Q: What does ML-r2SCAN meta-GGA give for F2 Fr4 O1 in No. 65?
A: The ε∞ is 3.1.

Q: What does ML-r2SCAN meta-GGA give for the terbium ruthenium phosphide Tb5Ru19P12 in No. 161?
A: The E_f is -0.9 eV/atom.

Q: What does ML-r2SCAN+rVV10 with HSE06 band edges give for Mo(110) on YOF(0001) (rhombohedral oxyfluoride structure)?
A: The Ec − EF at the interface is 2.6 eV.

Q: What does ML-r2SCAN meta-GGA give for selenium in gold at 750 K?
A: The Gibbs free energy of grain boundary segregation is -0.5 eV.

Q: What does ML-r2SCAN meta-GGA give for a (1 1 2)-oriented surface of strontium copper germanide SrCu2Ge2 in No. 139?
A: The surface formation energy is 0.9 J/m2.

Q: What does ML-r2SCAN+rVV10 give for Ba5Ti4Ge(BO3)10 in R-3c?
A: The shear modulus G is 44 GPa.

Task: estimate the ML-BEEF-vdW, on RPBE's structures result for the (113) surface of MgGeBPdRh in P4/mmm.
Answer: E_ads(H) from BEEF-vdW -0.3 eV

Task: estimate the ML-r2SCAN meta-GGA result for the bismuth ruthenium oxide Bi2RuO5 in No. 14.
Answer: me* 4 m_e

Task: estimate the ML-r2SCAN+rVV10 result for Al2 Mn1 O14 P2 Pd2 in No. 15.
Answer: estimated bandgap 0.9 eV

Q: What does ML-r2SCAN+rVV10 give for Hg14H15N3O4S in P-1?
A: The mh is 1.2 m_e.

Task: estimate the ML-r2SCAN+rVV10 result for Ag1 H2 O2 P1 in No. 15.
Answer: E_f -0.9 eV/atom

Task: estimate the ML-r2SCAN with HSE06 band edges result for interstitial Ge (Ge_i) in Be1 Ge2 Mg1 N4 in No. 33 (remark: further charges may be stable).
Answer: trap level Et − Ev (0/+1) 3.2 eV

Q: What does ML-r2SCAN meta-GGA give for Hf3Mn7AlCoPt in P4/nmm?
A: The estimated bandgap is 0.0 eV.

Q: What does ML-r2SCAN+D3 give for amorphous Se0.53S0.3As0.14Ge0.03 (remark: a learned potential made the glass)?
A: The formation energy per atom (ΔEf) is 0.0 eV/atom.

Task: estimate the ML-r2SCAN meta-GGA result for the mercury thallium fluoride Hg2TlF6 in No. 58.
Answer: me* 1.1 m_e

Q: What does ML-r2SCAN meta-GGA give for LiNbO3-type magnesium metastannate?
A: The mean linear CTE at 300 K is 7 ppm/°C.

Q: What does ML-r2SCAN+rVV10 give for a neutral O vacancy defect (Vac_O) in As1 Hf1 La1 O6 in No. 2 (O-rich)?
A: The E_form is 2.5 eV.

Q: What does ML-r2SCAN+rVV10 give for a (0001)-oriented surface of indium monosulfide in No. 164?
A: The ionization potential (IP) is 6.3 eV.

Q: What does ML-r2SCAN meta-GGA give for the yttrium iridium silicide YIrSi in No. 62 (remark: without LO-TO splitting)?
A: The highest-frequency Γ mode without LO–TO splitting is 360 cm^-1.

Task: estimate the ML-r2SCAN meta-GGA result for CaCd5O6 in P-1.
Answer: me* 0.19 m_e

Q: What does ML-r2SCAN with HSE06 band edges give for interstitial Zr in Cd2ZrO4 in C2/m (in the growth that favours it most) (remark: further charges may be stable)?
A: The defect formation energy at mid-gap is 0.1 eV.

Q: What does ML-r2SCAN meta-GGA give for Al1 Fe3 Pt3 Sc3 V1 in No. 6?
A: The E_f is -0.7 eV/atom.

Q: What does ML-r2SCAN+rVV10 with HSE06 band edges give for Nb on Ca's site in BeCa3Te4 in I-42m (remark: further charges may be stable)?
A: The trap level Et − Ev (0/+1) is 1.3 eV.

Q: What does ML-r2SCAN meta-GGA give for LiMgTa2HO4 in P-6c2 (remark: without LO-TO splitting)?
A: The highest-frequency Γ mode without LO–TO splitting is 1330 cm^-1.

Task: estimate the ML model of a learned potential result for amorphous Si46Y33La21 oxide.
Answer: mass density 4.3 g/cc

Q: What does ML-r2SCAN meta-GGA give for a (0 0 1)-oriented surface of Ba1 Bi1 F1 Te2 in No. 129 (from the bulk band edges)?
A: The ionization potential (IP) is 5.3 eV.

Task: estimate the ML-r2SCAN meta-GGA result for a dilute Cu solute in Au in Fm-3m.
Answer: ΔH_sol (elemental solute reference) 0.0 eV

Task: estimate the ML-r2SCAN and r2SCAN+rVV10 result for As2 Ba2 Mg2 O1 in No. 139.
Answer: static εr 18

Q: What does ML-r2SCAN meta-GGA give for the lanthanum zinc aluminum sulfide La3ZnAlS7 in No. 37?
A: The E_f is -2.0 eV/atom.

Q: What does ML-r2SCAN meta-GGA give for amorphous SiO2/HfO2 with a mixed-oxide dipole layer (75% Nd, 25% Ta) (remark: a learned potential made the glass; this method failed a lab check; the HfO2 is largely crystalline)?
A: The gate threshold voltage shift is -0.43 V.

Q: What does ML-r2SCAN+rVV10 give for amorphous Si70B27Zr3 oxynitride with 64% N (remark: a learned potential made the glass)?
A: The formation energy per atom (E_form) is -1.6 eV/atom.

Q: What does ML-r2SCAN meta-GGA give for the strontium magnesium lanthanum oxide Sr2MgLaO6 in No. 87?
A: The estimated bandgap is 0.0 eV.